Predictions of a model fitted to DFT (not simulated directly).

CaZnCo2F8 [Cmmm] by ML-r²SCAN+U shifted to the HSE06 gap → refractive index n (λ = 589 nm) 1.51
Cs2KGa3F12 [R-3m] by ML-r²SCAN shifted to the HSE06 gap → refractive index n (λ = 589 nm) 1.45